Machine-learning estimates, not calculations

At the ML-r²SCAN+rVV10 level, the fcc Ag(100)/cubic MgPd(100) interface shows a work per unit area to separate the interface into two free surfaces of 2.45 J/m².
At the ML-r²SCAN+rVV10 level, the L12 ThRh3(100)/cubic BaZrO3(110) interface (remark: this method failed a lab check: work of separation) shows a work per unit area to separate the interface into two free surfaces of 1.63 J/m².
At the ML-r²SCAN+rVV10 level, the rhombohedral CaCN2(11-20)/orthorhombic CaZrO3(010) interface shows a work per unit area to separate the interface into two free surfaces of 1.01 J/m².
According to ML-r²SCAN+rVV10, the tetragonal FePt(101)/rhombohedral TlBiS2(0001) interface (remark: this method failed a lab check: work of separation) has a work per unit area to separate the interface into two free surfaces of 0.69 J/m².